Estimates for ideal, clean interfaces

{"compound": "P63/mcm Y5Ge3(10-10) on Im-3m Na(110)", "method": "surrogate r2SCAN+rVV10", "work of separation W_sep [J m⁻²]": 0.95}
{"compound": "tetragonal TiAl(110) on top of rhombohedral Ba2NF(10-14)", "method": "surrogate r2SCAN+rVV10", "remark": "this method failed a lab check: work of separation", "work of separation W_sep [J m⁻²]": 1.76}
{"compound": "Pt(111)/GaN(11−20) (wurtzite structure) stack", "method": "surrogate r2SCAN+rVV10", "remark": "this method failed its lab check", "work of separation W_sep [J m⁻²]": 2.26}
{"compound": "P6/mmm YCu5(0001) on P-3m1 Ge2Sb2Te5(0001)", "method": "surrogate r2SCAN+rVV10", "remark": "this method failed a lab check: work of separation", "work of separation W_sep [J m⁻²]": 1.43}
{"compound": "cubic K2PtCl6(110) on top of trigonal La2O3(0001)", "method": "surrogate r2SCAN+rVV10", "work of separation W_sep [J m⁻²]": 0.44}
{"compound": "hexagonal Nb4AlC3(0001) on top of tetragonal SnO2(100)", "method": "surrogate r2SCAN+rVV10", "remark": "this method failed a lab check: work of separation", "work of separation W_sep [J m⁻²]": 4.02}
{"compound": "α-Al(110) on top of α-Ta(111)", "method": "surrogate r2SCAN+rVV10", "work of separation W_sep [J m⁻²]": 4.54}
{"compound": "pyrochlore Lu2Sn2O7(110) on top of tetragonal HfO2(100)", "method": "surrogate r2SCAN+rVV10", "work of separation W_sep [J m⁻²]": 2.04}
{"compound": "tetragonal Zr2Ni(110) on top of cuprite Cu2O(111)", "method": "surrogate r2SCAN+rVV10", "remark": "this method failed a lab check: work of separation", "work of separation W_sep [J m⁻²]": 4.02}
{"compound": "cubic Laves phase YNi2(110) on top of cubic SrMg(110)", "method": "surrogate r2SCAN+rVV10", "work of separation W_sep [J m⁻²]": 2.17}
{"compound": "cubic ZnSe(110) on top of rhombohedral AlF3(11-20)", "method": "surrogate r2SCAN+rVV10", "work of separation W_sep [J m⁻²]": 0.51}
{"compound": "P4/mmm FePt(101) on I4/mcm TiSb2(101)", "method": "surrogate r2SCAN+rVV10", "work of separation W_sep [J m⁻²]": 2.61}
{"compound": "orthorhombic ScSi(010) on top of trigonal Hf2N2S(01-11)", "method": "surrogate r2SCAN+rVV10", "remark": "this method failed a lab check: work of separation", "work of separation W_sep [J m⁻²]": 1.24}
{"compound": "P63/mmc Sr(10-10) on Pm-3m FeCo(110)", "method": "surrogate r2SCAN+rVV10", "work of separation W_sep [J m⁻²]": 2.28}
{"compound": "hexagonal VP(10-10) on top of tetragonal Hf2Si(101)", "method": "surrogate r2SCAN+rVV10", "work of separation W_sep [J m⁻²]": 3.16}
{"compound": "cubic LaH2(111) on top of tetragonal Ta3B2(111)", "method": "surrogate r2SCAN+rVV10", "work of separation W_sep [J m⁻²]": 2.35}